Estimates, from a fitted model

Columns: ML-estimated band gap [electron-volts]; ML-estimated linear coefficient of thermal expansion [ppm/K]; ML-estimated bulk modulus B [GPa]
Li2CaBeAs2 = 1.64 16 50
Al0.02Cd0.95Sb0.05Te0.98 = 1.43 5.9 41
Ga0.2In0.83P0.8As0.17 = 1.45 5.6 70
Gd0.94Yb0.06CoO2.982 = 1.33 9 180
CsZr2Se6 = 1.21 19 24
YPr0.6Tm0.4V2O8 = 3.48 4.5 120